Rough figures, taken from calculations and perturbed at random.

For a system consisting of W with Hf in solid solution (900 K), the approximate DFT (r2SCAN) lowest site segregation energy ΔE_seg is about -0.72 eV.
The approximate DFT (r2SCAN) data give the lowest site segregation energy ΔE_seg for Al with Tl in solid solution (450 K) as about -1.20 eV.
[approximate DFT (r2SCAN)] The lowest site segregation energy ΔE_seg for Ti with K in solid solution (500 K) is -0.86 eV.
For Ru with Se in solid solution (550 K), we find the approximate DFT (r2SCAN) lowest site segregation energy ΔE_seg to be -1.5 eV.
The approximate DFT (r2SCAN) value of the lowest site segregation energy ΔE_seg for W with Zr in solid solution (650 K) is about -1.15 eV.
Entry for Pd with Cu in solid solution (750 K): approximate DFT (r2SCAN) lowest site segregation energy ΔE_seg = -0.1 eV.
